These calculated values have been blurred a little, so none is exact

compound	system	theory	remark	result
cubic GaAs	Si substituting for As next to a Zn_Ga substitution	approximate HSE06	-	E_C − ε(0/-1) 1.75 eV
Hf0.5Zr0.5O2 in hafnia's polar orthorhombic form, with Hf and Zr in alternate (001) planes	Al at a site normally held by Zr next to Si on the Hf sublattice	approximate HSE06	-	0/-1 thermodynamic level below the CBM 4.28 eV
hafnon, HfSiO4	Al in place of one Si atom next to substitutional P on the Si sublattice	approximate HSE06	Al_Si–P_Si(-2) has rearranged away from the named sites; Al_Si–P_Si(-4) has rearranged away from the named sites; some electrons of Al_Si–P_Si(-4) may be the host's own	transition level below conduction band (-2/-4) 0.71 eV